Ba4Bi3FeO12 (Im-3m, cubic) by ML-r²SCAN+U => unscreened plasma frequency 2.38 eV
Co6Ge2P3W4Au2 (P6_3/mmc, hexagonal) by ML-r2SCAN => unscreened plasma frequency 2.09 eV
GaMg3Ag (P2_1/m, monoclinic) by ML-r2SCAN => unscreened plasma frequency 5.87 eV
LaGa2Co9 (R-3m, rhombohedral) by ML-r2SCAN => unscreened plasma frequency 3.47 eV